{"formula": "FePd3Al4(0001) surface", "sg": "No. 146", "xc": "ML-r²SCAN", "specific surface energy [J/m^2]": 1.66}
{"formula": "Mn9Pd10Si8", "sg": "Cm", "case": "(11-2) surface", "xc": "ML-r²SCAN", "specific surface energy [J/m^2]": 1.40}
{"formula": "alpha-Co2SiO4(100) surface", "xc": "ML-r²SCAN", "specific surface energy [J/m^2]": 0.91}
{"formula": "ThTl9Ga3Te8(101) surface", "sg": "No. 44", "xc": "ML-r2SCAN+rVV10", "specific surface energy [J/m^2]": 0.34}
{"formula": "Sn4AuTe3(0001) surface", "sg": "No. 191", "xc": "ML-r2SCAN+rVV10", "specific surface energy [J/m^2]": 0.41}
{"formula": "Zr8Pt(101) surface", "sg": "No. 139", "xc": "ML-r²SCAN", "specific surface energy [J/m^2]": 1.72}
{"formula": "Ti2CTe(11-20) surface", "sg": "No. 194", "xc": "ML-r²SCAN", "specific surface energy [J/m^2]": 1.16}
{"formula": "Sr2ScNbO6(001) surface", "sg": "No. 14", "xc": "ML-PBEsol", "specific surface energy [J/m^2]": 1.19}